Estimates, from a fitted model

# ML-estimated volume per atom [Å^3]; ML-estimated thermal conductivity [W m⁻¹ K⁻¹]
HoGa3Cl12 is 29.4, 0.92
PH11C3BrClO is 11.69, 1.19
Cd2SnSe4 is 28.2, 1.41
YbHg3B is 20.3, 12.0
CuH6B4S5 is 13.90, 2.55
I41/amd ErV2BiS8 is 22.3, 1.18
KOs0.97Rh0.03F6 is 15.00, 1.17
Pr0.8Sm0.2 is 34.1, 8.4
N2S2O is 16.91, 3.02
TaF2 is 12.96, 5.0
Ba2Li2NiO2S2 is 17.90, 1.78
CaGdGaO4 is 13.79, 3.61
Cu2H5C3N4ClO is 11.33, 1.52
EuY2In2 is 30.2, 4.77
PrBi2ClS4 is 24.6, 0.68
Cu2.85Co0.15N0.98O0.05 is 12.98, 3.04
CrZn5 is 15.05, 20.6
CsBS2 is 29.4, 1.42
Tl2V3Ag3O12 is 13.68, 1.08
TbSiBi3 is 28.6, 7.5
Si6BiH16Cl5O2 (P21, monoclinic) is 16.38, 1.32
BaSrSc5H2ClO10 is 13.20, 2.04
CaCo5 is 14.00, 25.9
SrCaPdO3 is 14.17, 3.43